Within ML-r2SCAN meta-GGA, URhFe (P6̄2m) is found to have a reflectance trough wavelength of 463 nm. Within ML-r2SCAN meta-GGA, Sc₄SbPSe₂ (Pmma) is found to have a reflectance trough wavelength of 629 nm. LaIrGeP (P4/nmm) was studied in ML-r2SCAN meta-GGA, where its reflectance trough wavelength equals 524 nm. SrNiAl₉ (P6₃/mmc) was studied in ML-r2SCAN meta-GGA, where its reflectance trough wavelength equals 604 nm. Within ML-r2SCAN meta-GGA, Y₂PtS (Cmcm) is found to have a reflectance trough wavelength of 527 nm. Sc2RuCuIn4 (Amm2) was studied in ML-r2SCAN meta-GGA, where its reflectance trough wavelength equals 497 nm. Within ML-r2SCAN meta-GGA, BaY₂S₃ (P3̄m1) is found to have a reflectance trough wavelength of 450 nm. CaLa3Ti8 (R3m) was studied in ML-r2SCAN meta-GGA, where its reflectance trough wavelength equals 527 nm. La₄Cu₃In (P3̄m1) was studied in ML-r2SCAN meta-GGA, where its reflectance trough wavelength equals 611 nm. YbTc₃C (Pm3̄m) was studied in ML-r2SCAN meta-GGA, where its reflectance trough wavelength equals 547 nm. Within ML-r2SCAN meta-GGA, LaRh₂SbP (P4/nmm) is found to have a reflectance trough wavelength of 519 nm. Y₃PdCu (Pmmn) was studied in ML-r2SCAN meta-GGA, where its reflectance trough wavelength equals 410 nm. SrAu₃V₃ (Pmmn) was studied in ML-r2SCAN meta-GGA, where its reflectance trough wavelength equals 578 nm. BaLaCu₂In₄ (Amm2) was studied in ML-r2SCAN meta-GGA, where its reflectance trough wavelength equals 583 nm. Within ML-r2SCAN meta-GGA, Ti4PAl (C2/m) is found to have a reflectance trough wavelength of 470 nm. La₂YCu (P4mm) was studied in ML-r2SCAN meta-GGA, where its reflectance trough wavelength equals 560 nm.